All results below come from a machine-learned surrogate that estimates what the named method would give; none is a calculation or measurement. Some random noise has been added.

The surrogate r²SCAN+rVV10 result for the separation energy per unit area (after relaxation, impurity kept on the side that minimizes the energy) of Mg(0001) on LaB<sub>6</sub>(111) (calcium hexaboride type) with B at a dose of 2.5e14 cm^-2 between them (remark: this method has passed no lab check, and failed one on pairs that react) is 1.5 J/m2.
Surrogate r²SCAN+rVV10 | an overlayer of Pd(001) on PtCoO<sub>2</sub>(01-12) (delafossite type) with Cl at a dose of 5.8e14 cm^-2 at the buried interface (remark: this method has passed no lab check, and failed one on pairs that react) | relaxed interfacial work of separation | 0.78 J/m2
The value we adopt for the surrogate r²SCAN+rVV10 relaxed interfacial work of separation of a layer of Au(001) on a substrate of AlF<sub>3</sub>(01-12) (rhombohedral trifluoride type) with 1/3 ML of O sandwiched between them (remark: this method failed a lab check: a work of adhesion's change between two substrates) is 0.6 J/m2.
For an interface holding 7.0e14 Mn atoms per square centimetre between Ti(0001) and TeO<sub>2</sub>(101) (paratellurite type) (remark: not checked against measurements), the relaxed work of separation (impurity left on the energetically preferred surface) expected from surrogate DFT-r2SCAN is 4.8 J/m2.
